These calculated values have been blurred a little, so none is exact

| Compound | Space group | System | Method | Remark | Result |
|---|---|---|---|---|---|
| bixbyite In2O3 | - | complex of a H_i interstitial and an extra, interstitial oxygen atom | approximate HSE06 | - | E(+2/+1) − E_VBM 0.63 eV |
| ferroelectric orthorhombic HfO2 | - | Ta_Hf-H_i complex | approximate HSE06 | some electrons of Ta_Hf–H_i(-5) may be the host's own; some electrons of Ta_Hf–H_i(-6) may be the host's own; Ta_Hf–H_i(-6) may not be converged | E(-5/-6) − E_VBM 5.73 eV |
| rhombohedral LaAlO3 | - | V_La vacancy | approximate HSE06 | - | (-2/-3) level measured from the valence band maximum 0.55 eV |
| α-quartz SiO2 | P3221 | complex of a Ge atom occupying a Si site and Mg in place of one Si atom | approximate HSE06 | the host may rearrange around Ge_Si–Mg_Si(+1); the host may rearrange around Mg_Si(+1); a lower state of Mg_Si(+1) may be missing | charge-conserving binding energy for Ge_Si(0) + Mg_Si(+1) → Ge_Si–Mg_Si(+1) 0.45 eV |
| ZB GaAs | - | Ga in place of one As atom next to N replacing an As atom | approximate HSE06 | - | binding energy (positive if they attract) (Ga_As(-2) + N_As(0) → Ga_As–N_As(-2)) 0.13 eV |
| silicon | - | 0 state of Al_Si bound to a nearest-neighbour Si vacancy, unpaired electrons: 1 | approximate r2SCAN | - | migration barrier (in all three dimensions) 1.49 eV |
| InGaZnO4 | P2/m | N_O-Sn_Ga pair, an ordered alloy | approximate HSE06 | - | neutral complex dissociation energy 1.45 eV |
| monoclinic Ga2O3 | - | nearest-neighbour configuration of substitutional Zn on the Ga site and Fe substituting for Ga | approximate HSE06 | - | +2/+1 level relative to the VBM 0.22 eV |
| orthorhombic Si2N2O | - | missing oxygen atom | approximate HSE06 | - | thermodynamic charge transition level (0/-1) from the valence band 5.99 eV |
| CaF2 | Fm-3m | migration of interstitial Au, fluorite-type, charge -1 | approximate r2SCAN | In r2SCAN a form with the displaced host atom further from the guest, or the host further rearranged, lies up to 0.6 eV below the lowest compact form; The lowest form's or the saddle's largest moves, in the smaller cell and then in HSE06, add up to over 0.8 Å, so HSE06's value is less sure | diffusion barrier (within the (1 1 1) plane) 0.32 eV |
| monoclinic ZrO2 | P21/c | nearest-neighbour pair of one O atom in an interstitial position and Ti substituting for Zr | approximate HSE06 | - | transition level above valence band (+2/+1) 0.9 eV |
| AlAs | - | Ru on interstitial sites [0], zinc-blende, unpaired electrons: 2 | approximate HSE06 | - | activation energy for migration (in all three dimensions) 1.64 eV |
| wurtzite GaN | - | substitutional S on the N sublattice next to a Sn_Ga substitution | approximate HSE06 | - | neutral binding energy -0.31 eV |
| alpha-Al2O3 | R-3c | substitutional calcium on the aluminum sublattice next to germanium on the aluminum site | approximate HSE06 | - | transition level above valence band (0/-2) 6.43 eV |
| 4H-SiC | P63mc | nearest-neighbor pair of the Si vacancy and Ga substituting for Si | approximate HSE06 | Ga_Si–v_Si can rearrange into a lower defect | position of the -2/-3 level above the VBM 2.8 eV |
| MgO | Fm-3m | V_O defect next to Al substituting for Mg | approximate HSE06 | at or just beyond a band edge in HSE06 | charge transition level (+1/0) below the conduction band minimum -0.45 eV |
| TiO2 | - | interstitial Ag atom in the +1 charge state, rutile | approximate HSE06 | - | migration enthalpy (along [0 0 1]) 0.57 eV |
| HfZrO4 | Pc | Sb atom at an interstitial site carrying total charge +5, ordered ferroelectric | approximate r2SCAN | The r2SCAN search in the smaller supercell gave a path whose top lies 0.3 eV above this path's highest saddle in that same cell; In r2SCAN the search met a form with two or more host atoms on other elements' sites, 2.4 eV under the path's top | energy barrier for diffusion (excluding formation) (within the (0 1 0) plane) 2.75 eV |
| zinc-blende ZnSe | - | interstitial H next to N occupying one Se site | approximate HSE06 | - | defect-pair binding energy for N_Se(-1) + H_i(+1) → N_Se–H_i(0) 2.37 eV |
| litharge-type SnO | - | first-neighbour pair formed by In at a site normally held by Sn and N on the O sublattice | approximate HSE06 | - | E_C − ε(0/-1) 0.07 eV |
| zinc-blende GaP | F-43m | Mg-on-Ga substitution with Zn occupying one Ga site as its nearest neighbour | approximate HSE06 | - | E_B (neutral) 0.31 eV |
| ZnTe | F-43m | nearest-neighbor pair of a V_Te vacancy and aluminum in place of one zinc atom | approximate HSE06 | Al_Zn–v_Te can rearrange into a lower defect | energy of the +3/+1 transition below the conduction band bottom 1.66 eV |
| bixbyite Sc2O3 | - | Mg at a site normally held by Sc next to Si occupying one Sc site | approximate HSE06 | - | +1/0 charge-state transition energy above the VBM 1.05 eV |
| wurtzite AlN | - | N_i interstitial | approximate HSE06 | - | +3/+2 ionization level above the VBM 0.18 eV |